# Neural-network predictions for materials that may not exist (not simulated directly)

With ML-r²SCAN+rVV10 shifted to the HSE06 gap, we obtain for AcBiOS2 (No. 2) a direct absorption at 589 nm of 0 per μm.

Calculations on FrTlZnCl4 (No. 11) with ML-r²SCAN shifted to the HSE06 gap + spin-orbit coupling yield a direct absorption at 589 nm of 0 per μm.

Calculations on Ga6AlVTe8 (No. 111) with ML-r²SCAN+rVV10 shifted to the HSE06 gap yield a direct absorption at 589 nm of 7 per μm.

Calculations on Sr4Ta6O19 (No. 197) with ML-r²SCAN shifted to the HSE06 gap yield a direct absorption at 589 nm of 0 per μm.

With ML-r²SCAN shifted to the HSE06 gap, we obtain for Sr4GdGeBiSO8 (No. 11) a direct absorption at 589 nm of 0 per μm.

Calculations on Si11H13N2O2PMo (No. 2) with ML-r²SCAN+rVV10 shifted to the HSE06 gap yield a direct absorption at 589 nm of 0 per μm.

Calculations on Ba3MnGe2O8 (No. 164) with ML-r²SCAN+U shifted to the HSE06 gap yield a direct absorption at 589 nm of 0 per μm.

With ML-r²SCAN shifted to the HSE06 gap, we obtain for BaPtNb2O8 (No. 147) a direct absorption at 589 nm of 0 per μm.

With ML-r²SCAN shifted to the HSE06 gap + spin-orbit coupling, we obtain for RbK2BiCl6 (No. 148) a direct absorption at 589 nm of 0 per μm.

With ML-r²SCAN+U shifted to the HSE06 gap, we obtain for Ba3Mg3Ta3FeF24 (No. 14) a direct absorption at 589 nm of 0 per μm.

Calculations on CuAlTeO (Pmn21) with ML-r²SCAN shifted to the HSE06 gap yield a direct absorption at 589 nm of 1 per μm.

With ML-r²SCAN+rVV10 shifted to the HSE06 gap, we obtain for TaBeTl3HgTe6 (No. 1) a direct absorption at 589 nm of 7 per μm.

With ML-r²SCAN shifted to the HSE06 gap, we obtain for Ca8P5I (I-4) a direct absorption at 589 nm of 0 per μm.

Calculations on Ra2SrNpO6 (P21/c) with ML-r²SCAN+U shifted to the HSE06 gap yield a direct absorption at 589 nm of 0 per μm.

Calculations on Ba3CaSnGe3P8 (P-1) with ML-r²SCAN shifted to the HSE06 gap yield a direct absorption at 589 nm of 5 per μm.

With ML-r²SCAN shifted to the HSE06 gap, we obtain for Gd3BiTe2O10 (R-3) a direct absorption at 589 nm of 0 per μm.

Calculations on C9H12Y2O6 (P1) with ML-r²SCAN+rVV10 shifted to the HSE06 gap yield a direct absorption at 589 nm of 0 per μm.

With ML-r²SCAN shifted to the HSE06 gap, we obtain for Y3ScS2O4 (No. 11) a direct absorption at 589 nm of 0 per μm.

Calculations on RbPaSeO2 (No. 123) with ML-r²SCAN+rVV10 shifted to the HSE06 gap yield a direct absorption at 589 nm of 0 per μm.

Calculations on Rb2PdO2 (No. 71) with ML-r²SCAN shifted to the HSE06 gap yield a direct absorption at 589 nm of 0 per μm.

Calculations on SrLaAuTe3 (No. 11) with ML-r²SCAN+rVV10 shifted to the HSE06 gap yield a direct absorption at 589 nm of 5 per μm.

Calculations on KRb3US6 (R-3c) with ML-r²SCAN+rVV10 shifted to the HSE06 gap yield a direct absorption at 589 nm of 0 per μm.

Calculations on Cs3Li2ScMo4O16 (No. 122) with ML-r²SCAN shifted to the HSE06 gap yield a direct absorption at 589 nm of 0 per μm.

Calculations on RaCaZrS4 (No. 107) with ML-r²SCAN+rVV10 shifted to the HSE06 gap yield a direct absorption at 589 nm of 2 per μm.

With ML-r²SCAN+U shifted to the HSE06 gap, we obtain for La7TmNb8Co4Bi8O46 (No. 2) a direct absorption at 589 nm of 0 per μm.

Calculations on RaCS3 (No. 62) with ML-r²SCAN shifted to the HSE06 gap yield a direct absorption at 589 nm of 0 per μm.

With ML-r²SCAN+rVV10 shifted to the HSE06 gap, we obtain for C14H12Br2Mg2Pb (No. 215) a direct absorption at 589 nm of 0 per μm.

Calculations on MgSrMnF6 (P-31c) with ML-r²SCAN+U shifted to the HSE06 gap yield a direct absorption at 589 nm of 0 per μm.

Calculations on ZnReF6 (R-3) with ML-r²SCAN shifted to the HSE06 gap yield a direct absorption at 589 nm of 0 per μm.

Calculations on Li14Si2Sb3Te4 (No. 12) with ML-r²SCAN+rVV10 shifted to the HSE06 gap yield a direct absorption at 589 nm of 7 per μm.

With ML-r²SCAN shifted to the HSE06 gap, we obtain for H2UTe4O12 (C2/c) a direct absorption at 589 nm of 0 per μm.

Calculations on Mg14ZnVO16 (No. 47) with ML-r²SCAN+U shifted to the HSE06 gap yield a direct absorption at 589 nm of 0 per μm.